# Output of a DFT surrogate for real and hypothetical materials (not first-principles results)

| compound | symmetry | system | theory | remark | result |
|---|---|---|---|---|---|
| amorphous Ge0.26Te0.17S0.57 | - | - | ML-r2SCAN+rVV10 | a learned potential made the glass | ΔE_f -0.19 eV/atom |
| U3Cu4Pt4 | R3m | (01-12) face | an ML model of the study of adsorption in HSE06+D4 (starting from r2SCAN's structures) | - | E_ads of CO (HSE06+D4) -1.70 eV |
| amorphous C86Ge8N6 at 3.176 g/cm³ | - | - | ML-r2SCAN+rVV10 | a learned potential made the glass | ΔE_f 0.55 eV/atom |
| ZnMgTe2 | Pbam | (601) surface | ML-r2SCAN meta-GGA | - | E_surf 0.27 J/m^2 |
| GaNbO4 (gallium niobate) | I4_1/a | point defect v_O | ML-HSE06 hybrid DFT | further charges may be stable | trap level E_t − E_v (+1/0) 3.75 eV |
| amorphous Si0.14Sb0.25Te0.61 | - | - | ML-r2SCAN meta-GGA | a learned potential made the glass | total dielectric constant (electronic + ionic) 24.6 |
| interface of Zn0.625Cd0.375S0.625Se0.375 with Si0.125Ge0.875, (110) orientation, at the in-plane lattice constant of Ge | - | - | ML-HSE06 with spin–orbit coupling | this method failed a lab check | band offset VBM(first layer) − VBM(second layer) -1.75 eV |
| CuTaS3 | Pnma | point defect In_i | an ML model of the study of a defect (r2SCAN, against HSE06's band edges) | further charges may be stable | mid-gap defect formation energy in the most favourable chemical-potential limit 1.38 eV |